Surrogate-model predictions

ML-predicted HSE06 predicts that a defect pair of a manganese-on-hafnium substitution and a carbon-on-oxygen substitution in HZO (Pc) (ordered alloy) has a complex binding energy for (C_O–Mn_Hf)^{2+} formed from C_O^{4+} + Mn_Hf^{2-} (energy released on pairing) of 3.33 eV. ML-estimated HSE06 predicts that interstitial Cu next to interstitial Na in alpha-quartz SiO2 (P3221) has a complex binding energy for (Cu_i–Na_i)^{3+} formed from Cu_i^{2+} + Na_i^{+} (energy released on pairing) of -1.44 eV. ML-HSE06 gives a defect pair of a substitutional zirconium atom and a substitutional oxygen atom in diamond (carbon) a complex binding energy for (O_C–Zr_C)^{-} formed from O_C^{-} + Zr_C^{0} (energy released on pairing) of 4.46 eV. surrogate HSE06 gives a defect pair of a scandium-on-carbon substitution and a gallium-on-silicon substitution in 4H-silicon carbide (P63mc) a complex binding energy for Fermi energy at the valence band edge (energy released on pairing) of 1.54 eV. ML-estimated HSE06 gives a defect pair of a zirconium-on-hafnium substitution and a rhenium-on-hafnium substitution in ferroelectric orthorhombic hafnia a complex binding energy for (Re_Hf–Zr_Hf)^{2-} formed from Re_Hf^{2-} + Zr_Hf^{0} (energy released on pairing) of 0.09 eV. ML-HSE06 predicts that a defect pair of chromium in an interstitial position and an indium-on-gallium substitution in wurtzite gallium(III) nitride has a complex binding energy for Fermi energy at mid-gap (energy released on pairing) of 0.1 eV. ML-estimated HSE06 gives a defect pair of nickel in an interstitial position and a substitutional nitrogen atom in diamond-cubic germanium (Fd-3m) a complex binding energy for neutral defects (energy released on pairing) of 0.56 eV. ML-estimated HSE06 gives a defect pair of interstitial calcium and a tin-on-calcium substitution in calcium fluoride (Fm-3m) a complex binding energy for (Sn_Ca–Ca_i)^{-} formed from Sn_Ca^{2-} + Ca_i^{+} (energy released on pairing) of 2.64 eV.